Estimates for ideal, clean interfaces

compound & method & remark & work of separation [J/m²] \\
\hline
Im-3m Nb(100) on P213 RuSi(100) & ML-predicted r²SCAN+rVV10 & this method failed a lab check: work of separation & 4.78 \\
antimony(0001) deposited on Ti-terminated Ti2GaC(0001) & ML-predicted r²SCAN+rVV10 & this method has passed no lab check, and failed one on pairs that react & 2.24 \\
P-4m2 HgCdTe2(100) [zincblende (110)] on P-421m BaS3(001) & ML-predicted r²SCAN+rVV10 & - & 0.37 \\
beryllium silicon nitride (100) on a zinc fluoride (101) substrate & ML-predicted r²SCAN+rVV10 & - & 2.75 \\
C2/m NiPS3(001) on R-3c InF3(01-12) & ML-predicted r²SCAN+rVV10 & - & 0.38 \\
Pd2B(110) on a rhodium silicide (110) substrate & ML-predicted r²SCAN+rVV10 & - & 3.02 \\
tantalum(110) on a niobium phosphide (001) substrate & ML-predicted r²SCAN+rVV10 & - & 4.87 \\
nickel antimonide (10-11) on a platinum digermanide (101) substrate & ML-predicted r²SCAN+rVV10 & - & 2.29 \\
hafnium nitride (100) on a TiPtSn(110) substrate & ML-predicted r²SCAN+rVV10 & this method failed a lab check: work of separation & 2.38 \\
cobalt monoboride (001) on a silver zinc tin sulfide (103) substrate & ML-predicted r²SCAN+rVV10 & this method failed a lab check: work of separation & 2.38 \\
Ima2 Ca2Al2O5(010) on I-42m NiSi3P4(102) & ML-predicted r²SCAN+rVV10 & - & 1.61 \\
Hf5Ge3(10-10) on a bismuth oxyiodide (001) substrate & ML-predicted r²SCAN+rVV10 & this method failed a lab check: work of separation & 1.05 \\